Neural-network predictions for possibly hypothetical materials (not simulated directly).

| crystal | space group | system | theory | remark | (+/0) level relative to the valence band maximum [eV] |
|---|---|---|---|---|---|
| B1 Rb1 S3 | P21/c, #14 | P(S) center | ML-r2SCAN with HSE06 band edges | further charges may be stable | 0.9 |
| boron disulfide | P21/c, #14 | Li(i) center | ML-r2SCAN+rVV10 with HSE06 band edges | further charges may be stable | 2.5 |
| O9 Ta3 Y1 | C2/m, #12 | H(i) center | ML-DD-RSH-CAM | further charges may be stable | 5.0 |
| Ba2 Hf1 O4 | C2/m, #12 | Er(Ba) center | ML-HSE06 | further charges may be stable; 4f levels left out | 4.7 |
| zinc antimonite | P21/c, #14 | F(O) center | ML-r2SCAN+rVV10 with HSE06 band edges | further charges may be stable | 3.2 |
| Ag1 K2 Nb1 S4 | Fddd, #70 | Vac(K) center | ML-DD-RSH-CAM | further charges may be stable | 0.3 |
| BVO | I41/a, #88 | H(i) center | ML-DD-RSH-CAM | further charges may be stable | 1.9 |
| Ba4 Nb2 O9 | P63/m, #176 | I(O) center | ML-DD-RSH-CAM | further charges may be stable | 4.7 |
| As5 Co5 Ta4 | I-4, #82 | S(As) center | ML-r2SCAN with HSE06 band edges | further charges may be stable | 1.8 |
| C18H17NO4 | P1 | Zn on H's site | ML-r2SCAN with HSE06 band edges | further charges may be stable | 1.9 |
| enargite-type copper thiophosphate | - | Mg(Cu) center | ML-HSE06 | further charges may be stable | 2.0 |
| Ag1 Cu2 S4 Sb1 | I-42m, #121 | W(Sb) center | ML-HSE06 | further charges may be stable | 0.7 |
| calcium acetylide | I4/mmm, #139 | N(C) center | ML-HSE06 | further charges may be stable | 2.7 |
| gallium(III) phosphide | P63mc, #186 | Vac(Ga) center | ML-r2SCAN+rVV10 with HSE06 band edges | further charges may be stable | 0.5 |
| MgGeO3 | R-3 | Li on Mg's site | ML-DD-RSH-CAM | further charges may be stable | 1.5 |
| C8H12N2O6 | P21/c, #14 | N(H) center | ML-HSE06 | further charges may be stable | 0.8 |